{"compound": "tetragonal Fe₁₄AlSi", "space_group": "P4/mmm, tetragonal", "system": "(100) surface", "method": "ML-r²SCAN+rVV10", "WF [eV]": 4.43}
{"compound": "amorphous SiO₂-TiO₂-ZrO₂ (molar ratio 49:36:15)", "method": "ML-r²SCAN+rVV10", "remark": "a learned potential made the glass", "Young's modulus [GPa]": 78}